Formula; Space group; Case; Method; Lattice thermal conductivity κ_pure of isotopically pure material [W/m-K]
triclinic Ca1 In2 Lu2 O12 Si2 Zn1; P-1; temperature: 300 K; ML-DFT-r2SCAN; 2.34